Throughout this document, values are a machine-learned model's estimates of what the named functional would produce, not calculations or measurements. Some random noise has been added.

The ML-estimated HSE06 neutral complex binding energy for one Cu atom in an interstitial position and a single Sr atom replacing Si in adjacent positions in the silicon lattice is about 2.42 eV.
The ML-estimated HSE06 result for the defect-pair binding energy of an extra Cl atom between lattice sites adjacent to a single Sr atom replacing Si in silicon (remark: all defects neutral) is 2.35 eV.
According to ML-estimated HSE06, the binding energy (separated minus paired, all defects neutral) for the 1NN complex of one Ru atom in an interstitial position with the La-on-Ge substitution in SiGe (F-43m) equals about 2.7 eV.
The interstitial-to-cluster binding energy obtained with ML-estimated HSE06 for the C interstitial trapped by a cluster of four In substituted next to a vacancy in Ge (Fd-3m) (remark: all defects neutral) is 3.09 eV.
When Sr on the Ge sublattice adjacent to Pd on the Ge sublattice in SiGe, ordered as zinc blende (the real alloy is random) is treated with ML-estimated HSE06, the pair binding energy (neutral charge states, negative if unbound) is 1.1 eV.
In this work, the defect-pair binding energy (all species neutral, positive for attraction) for a pair of adjacent defects in SiGe, ordered as zinc blende (the real alloy is random) comprising one Cr atom in place of a host Ge atom and Ni at an interstitial site at the ML-estimated HSE06 level is about 1.5 eV.
ML-estimated HSE06 predicts the defect-pair binding energy (all species neutral, positive for attraction) for the Mo interstitial in the first coordination shell of Mo at a site normally held by Si in silicon to be 2.2 eV.
Evaluating the neutral complex binding energy for the first-neighbour pair formed by Sc occupying one Si site and an extra Al atom between lattice sites in SiGe, ordered as zinc blende (the real alloy is random) with ML-estimated HSE06 gives 3.6 eV.
Density functional theory with ML-estimated HSE06 puts the neutral-pair binding energy (positive when the pair is more stable than its separate neutral parts) for the 1NN complex of one Ru atom in place of a host Si atom with the Pt-on-Ge substitution in SiGe (F-43m) at about 0.06 eV.
The ML-estimated HSE06 trapping energy (energy released when the neutral cluster binds one more neutral interstitial) for the Nb_i defect added to a cluster of three B substituted next to a vacancy in Ge (Fd-3m) is 4.57 eV.
